Estimates from a network trained on simulations (not first-principles results).

ML-r²SCAN predicts that the (001) surface of Zr5Sn2Si2 [Cmce] has an adsorption energy of H2O by r2SCAN of -1.25 eV.
ML-r²SCAN predicts that Cs2V2O6·H2O [Pbcm, #57] has a hole mass of 16.3 m_e.
ML-r²SCAN predicts that magnesium tin antimonide (Mg4SnSb) [P4/mmm, #123] has an estimated band gap of 0.00 eV.
ML-r²SCAN+rVV10 with HSE06 band edges predicts that Mo(110) on HfGeO4(112) (scheelite structure) has an electron barrier of 2.30 eV.